Properties predicted by machine learning for possibly hypothetical materials (not simulated directly)

* PmFe2Si2 (space group I4/mmm): ML-r2SCAN resistivity at 300 K 20.1 μΩ cm
* Lu8Sn2Rh3S (space group P-3): ML-PBEsol resistivity at 300 K 106 μΩ cm
* Sc2Cu2In (space group P4/mbm): ML-r2SCAN resistivity at 300 K 36.1 μΩ cm
* Zr4AgAs (space group I422): ML-r2SCAN resistivity at 300 K 72 μΩ cm
* CuPt5S8 (space group P4/ncc): ML-PBEsol + SOC resistivity at 300 K 67 μΩ cm
* YSi6 (space group Amm2): ML-r2SCAN resistivity at 300 K 26.7 μΩ cm
* Cr (space group P63/mmc): ML-r2SCAN resistivity at 300 K 24.3 μΩ cm
* Hf2ZrPt3C6 (space group P1): ML-r2SCAN resistivity at 300 K 52 μΩ cm
* Cs2C9 (space group Imm2): ML-PBEsol resistivity at 300 K 14.4 μΩ cm
* Sr8Mn3In5Pt3 (space group P63/mmc): ML-PBEsol resistivity at 300 K 136 μΩ cm
* In2P (space group P-3m1): ML-r2SCAN resistivity at 300 K 21.2 μΩ cm
* MgTi12Si2N6 (space group R3m): ML-PBEsol resistivity at 300 K 73 μΩ cm